Surrogate-model predictions

formula & system & method & migration barrier [eV] \\
\hline
orthorhombic yttrium fluoride & migration of the As interstitial, 1+ charge state & ML-estimated HSE06 & 0.98 \\
monoclinic zirconia & migration of the I interstitial, 3+ charge state & ML-predicted r2SCAN & 2.23 \\